Estimates from a network trained on simulations for known or invented materials (not simulated directly):

Compound, Functional, Remark, Unrelaxed W_sep [J/m^2]
"Hf₃Al/ZrO₂ stack, interfacial oxygen 2 nm⁻²", ML-r²SCAN, a learned potential made the glass, 4.1
crystalline MoTc on amorphous Al2O3, ML-r²SCAN, a learned potential made the glass, 2.2
"crystalline Zr₃PdN₄/HfSiO₄ stack, interfacial oxygen 4.5 nm⁻²", ML-r²SCAN, a learned potential made the glass, 3.2
Pt3Tl on amorphous Al2O3 with 4.5 O/nm² between them, ML-r²SCAN, a learned potential made the glass, 1.8